tetragonal LaRh₂PtAs (space group P4mm) was studied in ML-r²SCAN, where its intrinsic resistivity at 300 K equals 23.6 uOhm cm.
Within ML-r²SCAN, tetragonal VMoN (space group P4/nmm) is found to have an intrinsic resistivity at 300 K of 12.7 uOhm cm.
Within ML-r²SCAN, LaGe2 (space group Cmme) is found to have an intrinsic resistivity at 300 K of 52 uOhm cm.
Within ML-r²SCAN, NaBa4Zn3 (space group P42/nmc) is found to have an intrinsic resistivity at 300 K of 72 uOhm cm.
tetragonal DyY₂B₂ (space group I4/mmm) was studied in ML-r²SCAN, where its intrinsic resistivity at 300 K equals 62 uOhm cm.
Within ML-r²SCAN, trigonal Mn₃SnN (space group P3̄1m) is found to have an intrinsic resistivity at 300 K of 62 uOhm cm.
Within ML-GGA-PBEsol, monoclinic Ti₈Si₂Sb (space group C2/m) is found to have an intrinsic resistivity at 300 K of 172 uOhm cm.
Within ML-r²SCAN, monoclinic VNiPd (space group C2/m) is found to have an intrinsic resistivity at 300 K of 26.3 uOhm cm.
Sc4CuAg2Ir2C3O6 (space group Pm-3m) was studied in ML-r²SCAN, where its intrinsic resistivity at 300 K equals 39.1 uOhm cm.
cubic Sc₃SnC (space group Pm3̄m) was studied in ML-PBEsol with spin–orbit coupling, where its intrinsic resistivity at 300 K equals 24.3 uOhm cm.
Within ML-PBEsol with spin–orbit coupling, cubic SmScFeRh₃ (space group Pm3̄m) is found to have an intrinsic resistivity at 300 K of 15.3 uOhm cm.
Within ML-PBEsol with spin–orbit coupling, rhombohedral LuScTe₂ (space group R3̄m) is found to have an intrinsic resistivity at 300 K of 46.4 uOhm cm.
Within ML-r²SCAN, CaMg6In4 (space group P-6m2) is found to have an intrinsic resistivity at 300 K of 24.3 uOhm cm.
tetragonal Ti₁₀B₂As₂SeS (space group P4mm) was studied in ML-PBEsol with spin–orbit coupling, where its intrinsic resistivity at 300 K equals 37.2 uOhm cm.
Within ML-r²SCAN, monoclinic ordered NiGe₀.₅Si₀.₅ (space group P2₁/m) is found to have an intrinsic resistivity at 300 K of 10.1 uOhm cm.
Within ML-PBEsol with spin–orbit coupling, Rh5InSb (space group P4/mmm) is found to have an intrinsic resistivity at 300 K of 31.0 uOhm cm.